Estimated by a model fitted to DFT

cubic HfB12(111) grown on cubic TiRu(111) by ML-r2SCAN+rVV10 → work of separation (WoS) 5.25 J/m2
tetragonal Ba2ZnN2(110) grown on orthorhombic PbO(100) by ML-r2SCAN+rVV10 → work of separation (WoS) 0.46 J/m2
rutile IrO2(101) grown on CsCl-type YbIn(111) by ML-r2SCAN+rVV10 → work of separation (WoS) 3.36 J/m2
P6/mmm TaB2(10-11) on F-43m AlAs(110) by ML-r2SCAN+rVV10 (remark: this method failed a lab check: work of separation) → work of separation (WoS) 1.43 J/m2
orthorhombic SrNbO3(100) grown on hexagonal PtSb(10-10) by ML-r2SCAN+rVV10 → work of separation (WoS) 1.49 J/m2
P4/mmm Sr2Nb5O9(001) on Fm-3m TaC(100) by ML-r2SCAN+rVV10 → work of separation (WoS) 1.26 J/m2
Fm-3m Ni(111) on I4/mmm ZrAl3(001) by ML-r2SCAN+rVV10 → work of separation (WoS) 4.18 J/m2
Fm-3m ScB12(110) on Pm-3n Nb3Au(110) by ML-r2SCAN+rVV10 → work of separation (WoS) 5.41 J/m2
hexagonal SrAg5(0001) grown on tetragonal MoSi2(101) by ML-r2SCAN+rVV10 → work of separation (WoS) 2.34 J/m2
cubic Fe4N(110) grown on cubic ZnS(110) by ML-r2SCAN+rVV10 (remark: this method failed a lab check: work of separation) → work of separation (WoS) 2.18 J/m2
rock-salt KF(100) grown on cubic ZnGa2O4(100) by ML-r2SCAN+rVV10 → work of separation (WoS) 0.52 J/m2
tetragonal MoO2(100) grown on hexagonal NbSi2(10-10) by ML-r2SCAN+rVV10 → work of separation (WoS) 2.38 J/m2
R-3m Ti5Al2C3(0001) on Fd-3m ZrW2(110) by ML-r2SCAN+rVV10 → work of separation (WoS) 4.32 J/m2
tetragonal Ta2B(001) grown on fcc Th(100) by ML-r2SCAN+rVV10 → work of separation (WoS) 3.23 J/m2
P63/mmc Ti2GaC(0001) on Fm-3m Mg2Sn(111) by ML-r2SCAN+rVV10 (remark: this method failed a lab check: work of separation) → work of separation (WoS) 2.27 J/m2
orthorhombic Ru2Si(010) grown on hexagonal TaB2(10-11) by ML-r2SCAN+rVV10 → work of separation (WoS) 3.88 J/m2
orthorhombic Ru4Si3(001) grown on fergusonite GdNbO4(110) by ML-r2SCAN+rVV10 (remark: this method failed a lab check: work of separation) → work of separation (WoS) 1.24 J/m2
interface between Ba(110) and ScB2(10−11) by ML-r2SCAN+rVV10 (remark: this method has passed no lab check, and failed one on pairs that react) → interfacial cleavage energy 1.55 J/m2
tetragonal Ta2Se(001) grown on fcc Pt(110) by ML-r2SCAN+rVV10 → work of separation (WoS) 1.67 J/m2
Pnma Sr2Sn(100) on Fm-3m Cs2ZrCl6(100) by ML-r2SCAN+rVV10 → work of separation (WoS) 0.27 J/m2
orthorhombic LaRh(010) grown on L12 NbRh3(110) by ML-r2SCAN+rVV10 → work of separation (WoS) 3.31 J/m2
monoclinic CuAl(11-2) grown on cubic GaSb(110) by ML-r2SCAN+rVV10 (remark: this method failed a lab check: work of separation) → work of separation (WoS) 1.38 J/m2
orthorhombic TlF(100) grown on aragonite-type LaBO3(100) by ML-r2SCAN+rVV10 → work of separation (WoS) 0.38 J/m2
Ga(010) on Cu2O(111) (cuprite structure) by ML-r2SCAN+rVV10 (remark: this method failed a lab check: a work of adhesion's change between two substrates) → interfacial cleavage energy 1.76 J/m2